Calculated results with some random noise added

* wurtzite GaN in P63mc, Cd on Ga's site next to Mn on Ga's site: approximate HSE06 complex binding energy (positive = bound) for Cd$_{Ga}$ (q = -1) + Mn$_{Ga}$ (q = +1) -> (Cd$_{Ga}$-Mn$_{Ga}$) (q = 0) 0.62 eV
* wurtzite AlN in P6$_{3}$mc, #186, Ti-Zr pair (Ti$_{Al}$–Zr$_{Al}$): approximate HSE06 complex binding energy (positive = bound) for Ti$_{Al}$ (q = -1) + Zr$_{Al}$ (q = 0) -> (Ti$_{Al}$-Zr$_{Al}$) (q = -1) 0.46 eV
* alpha-quartz SiO$_{2}$, Mg-vacancy pair (Mg$_{Si}$–V$_{O}$): approximate HSE06 complex binding energy (positive = bound) for Mg$_{Si}$ (q = -2) + V$_{O}$ (q = 0) -> (Mg$_{Si}$-V$_{O}$) (q = -2) 0.55 eV
* 4H-SiC, complex of a Ge-for-Si substitution and a vanadium-for-Si substitution: approximate HSE06 complex binding energy (positive = bound) for Ge$_{Si}$ (q = 0) + vanadium$_{Si}$ (q = -1) -> (Ge$_{Si}$-vanadium$_{Si}$) (q = -1) -0.29 eV
* InGaZnO$_{4}$ in P2/m, #10, Zn-vacancy pair (Zn$_{Ga}$–V$_{In}$), alloy in an ordered configuration: approximate HSE06 (remark: Zn_Ga–v_In(+1) can rearrange into a lower defect; the host may rearrange around Zn_Ga–v_In(+1); a lower state of Zn_Ga–v_In(+1) may be missing; Zn_Ga–v_In can rearrange into a lower defect; the host may rearrange around v_In(0)) complex binding energy (positive = bound) for Zn$_{Ga}$ (q = +1) + V$_{In}$ (q = 0) -> (Zn$_{Ga}$-V$_{In}$) (q = +1) 0.94 eV
* beta-Si$_{3}$N$_{4}$, C-Mg pair (C$_{N}$–Mg$_{Si}$): approximate HSE06 (remark: C_N–Mg_Si(+3) can rearrange into a lower defect; C_N–Mg_Si can rearrange into a lower defect) complex binding energy (positive = bound) for C$_{N}$ (q = +1) + Mg$_{Si}$ (q = 0) + 2 h⁺ -> (C$_{N}$-Mg$_{Si}$) (q = +3) 1.6 eV
* α-Al$_{2}$O$_{3}$, C-Y pair (C$_{O}$–Y$_{Al}$): approximate HSE06 (remark: C_O–Y_Al(+6) may not be converged; the host may rearrange around C_O–Y_Al(+6); C_O(+6) may not be converged) complex binding energy (positive = bound) for C$_{O}$ (q = +6) + Y$_{Al}$ (q = 0) -> (C$_{O}$-Y$_{Al}$) (q = +6) 0.48 eV
* diamond cubic Si, B-C pair (B$_{Si}$–C$_{Si}$): approximate HSE06 complex binding energy (positive = bound) for B$_{Si}$ (q = -1) + C$_{Si}$ (q = 0) -> (B$_{Si}$-C$_{Si}$) (q = -1) -0.62 eV
* monoclinic HfO2 in P21/c, Nb on Hf's site next to S on O's site: approximate HSE06 (remark: a level of Nb_Hf–S_O may be missing) complex binding energy (positive = bound) for Nb$_{Hf}$ (q = +1) + S$_{O}$ (q = +4) -> (Nb$_{Hf}$-S$_{O}$) (q = +5) -0.73 eV
* ZrO2 in P21/c, Sb migration by the interstitial mechanism, monoclinic, charge -1: approximate HSE06 energy barrier for migration within the (1 0 0) plane 1.5 eV
* HfZrO$_{4}$ in Pc, #7, Al-Ta pair (Al$_{Zr}$–Ta$_{Hf}$), alloy in an ordered configuration: approximate HSE06 transition level ε(+1/0) measured from the VBM 0.55 eV
* zinc-blende InP in F-43m, Be on In's site next to Be on In's site: approximate HSE06 (remark: the host may rearrange around Be_In–Be_In(0)) transition level ε(0/−2) measured down from the CBM 1.46 eV
* rocksalt MgO, F-vacancy pair (F$_{O}$–V$_{O}$): approximate HSE06 complex binding energy (positive = bound) for F$_{O}$ (q = +1) + V$_{O}$ (q = 0) -> (F$_{O}$-V$_{O}$) (q = +1) -0.06 eV
* zincblende BN, Si-H pair (Si$_{B}$–H$_{i}$): approximate HSE06 complex binding energy (positive = bound) for Si$_{B}$ (q = +1) + H$_{i}$ (q = -1) -> (Si$_{B}$-H$_{i}$) (q = 0) 1.77 eV
* hexagonal La2O3 in P-3m1, Si on La's site next to a vacancy of O: approximate HSE06 complex binding energy (positive = bound) for Fermi level in the middle of the gap 0.07 eV
* α-quartz GeO$_{2}$, He$_{i}$ migration, charge state 0: approximate HSE06 barrier to migration in the [0 0 1] direction 0.24 eV
* cubic Y2O3 in Ia-3, F on O's site next to interstitial H: approximate HSE06 complex binding energy (positive = bound) for F$_{O}$ (q = -1) + H$_{i}$ (q = -1) -> (F$_{O}$-H$_{i}$) (q = -2) -0.33 eV